Surrogate-model predictions for materials that may not exist (not first-principles results):

With ML-r²SCAN+rVV10, we obtain for ordered MgTe$_{0.5}$Se$_{0.5}$ in P3m1, No. 156 a vibrational free energy F$_{vib}$ at T = 1000 K of -411 meV/atom.